Surrogate-model predictions

[estimated HSE06] sapphire (Al2O3), Cu at an interstitial site paired with the Fe_Al substitutional defect at nearest-neighbour distance: binding energy of the neutral pair = 4.57 eV
[estimated HSE06] cubic Y2O3 (Ia-3), F_O-Na_i complex: binding energy (positive if they attract) (Fermi level at mid-gap) = -0.27 eV
[estimated HSE06] monoclinic HfO2 (P21/c), V_O-N_i pair (remark: shallow levels aren't counted): E(+5/+4) − E_VBM = 0.64 eV
[estimated HSE06] zinc-blende ZnS, Pt interstitial [0]: migration barrier = 0.87 eV
[ML-HSE06] SnO2, Sn-site Y with an adjacent Sn vacancy, q = -5, rutile: energy barrier for diffusion (excluding formation) = 2.8 eV
[ML-predicted HSE06] zinc-blende GaSb, F_Sb substitutional defect and one Al atom in place of a host Ga atom on neighbouring sites (remark: shallow levels aren't counted): charge transition level (+2/0) below the conduction band minimum = 0.54 eV
[ML-HSE06] diamond-cubic Ge (Fd-3m), substitutional B on the Ge sublattice next to a Zn atom occupying a Ge site: binding energy (positive if they attract) (B_Ge(-1) + Zn_Ge(-2) → B_Ge–Zn_Ge(-3)) = -0.6 eV
[estimated HSE06] 4H-SiC, ruthenium in place of one carbon atom beside nitrogen at a carbon site: binding energy of the neutral pair = 1.26 eV
[surrogate HSE06] InGaZnO4 (P2/m), P on the In site beside N substituting for O, an ordered alloy: binding energy (positive if they attract) (N_O(-1) + P_In(+2) → N_O–P_In(+1)) = 1.46 eV
[ML-estimated HSE06] bixbyite In2O3, Sb at a site normally held by In immediately neighbouring F occupying one O site: charge-conserving binding energy for F_O(+1) + Sb_In(+2) + 2 e⁻ → F_O–Sb_In(+1) = -0.49 eV
[ML-predicted HSE06] ZrO2 (P42/nmc), substitutional Cd on the Zr sublattice diffusing with a Zr vacancy, q = -6, tetragonal: kinetic barrier to long-range diffusion = 2.73 eV
[surrogate HSE06] β-Si3N4, As_N-Ge_Si complex (remark: shallow levels aren't counted): thermodynamic charge transition level (+1/0) from the valence band = 1.13 eV
[ML-predicted HSE06] hafnon, HfSiO4, C_Hf-Hf_Si complex: binding energy, neutral complex from neutral partners = 1.4 eV
[surrogate HSE06] 2H-WSe2 (P63/mmc), Na on the W sublattice immediately neighbouring Na at a site normally held by W: binding energy (positive if they attract) (Fermi level at mid-gap) = 2.04 eV
[estimated HSE06] wurtzite GaN, W on Ga's site next to interstitial Li: binding energy in the neutral charge state = 0.5 eV
[ML-estimated HSE06] rutile GeO2, Na_Ge-Cl_i pair: reaction energy gain for Na_Ge(-2) + Cl_i(+1) → Na_Ge–Cl_i(-1) = 2.27 eV
[ML-r2SCAN] ZnO, H(i) [-1], wurtzite: migration enthalpy = 1.2 eV
[estimated r2SCAN] rhombohedral YOF, Hf interstitial, q = +2: energy barrier for diffusion (excluding formation) = 2.14 eV
[surrogate HSE06] cuprite (Cu2O), Ga on Cu's site next to Mg on Cu's site: binding energy of the +1 complex = 0.31 eV
[surrogate HSE06] zinc-blende GaAs, In on Ga's site next to Si on As's site: E_B (neutral) = -0.04 eV
[ML-HSE06] anatase TiO2 (I41/amd), complex of Sn occupying one Ti site and an interstitial Mn atom at nearest-neighbour separation: complex binding energy with E_F at the conduction band's bottom = 0.02 eV
[ML-r2SCAN] MgO, Cl on the O site paired with a O vacancy carrying total charge +1, rock-salt: diffusion barrier = 4.61 eV
[ML-predicted HSE06] wurtzite AlN, nearest-neighbor pair of tin at an aluminum site and scandium in place of one aluminum atom: binding energy of the neutral pair = 0.22 eV
[ML-HSE06] sinoite (Si2N2O), nearest-neighbor pair of a chlorine atom at an interstitial site and zirconium in place of one silicon atom (remark: shallow levels aren't counted): transition level above valence band (0/-1) = 2.56 eV
[estimated HSE06] zinc-blende BN, K on B's site next to interstitial K (remark: shallow levels aren't counted): (+2/+1) level measured from the valence band maximum = 0.05 eV
[ML-predicted r2SCAN] Co, N interstitial, hcp: kinetic barrier to long-range diffusion = 1.12 eV
[ML-HSE06] silicon, substitutional Sb on the Si sublattice diffusing with a Si vacancy carrying total charge 0: migration barrier = 1.3 eV
[ML-predicted HSE06] bulk 2H-WS2, extra Be atom between lattice sites as a nearest neighbour of As substituting for W: charge-neutral pair binding energy = 1.55 eV
[surrogate HSE06] bulk 2H-MoS2, nearest-neighbor pair of W substituting for Mo and Re on the Mo site: binding energy of the 0 complex = -0.17 eV
[ML-estimated HSE06] zinc-blende CdTe, Mn_i carrying total charge 0: energy barrier for diffusion (excluding formation) = 0.49 eV
[ML-HSE06] beta-Ga2O3 (C2/m), complex of Al on the Ga sublattice and an extra C atom between lattice sites at nearest-neighbour separation: binding energy (positive if they attract) (Al_Ga(0) + C_i(+1) → Al_Ga–C_i(+1)) = -0.02 eV
[estimated HSE06] In0.5Ga0.5As, with In and Ga in alternate (001) planes (the real alloy is mostly random), Ti interstitial, q = +4: rate-limiting migration barrier = 1.53 eV